# Approximate values from a learned model for possibly hypothetical materials

formula  symmetry  method  result
Al2Ru3Ge  No. 65  ML-DFT (r2SCAN)  elastic constant (C11) 399 GPa
AuLaSr  No. 63  ML-DFT (r2SCAN)  interband ε2 (1.5 eV) 19.5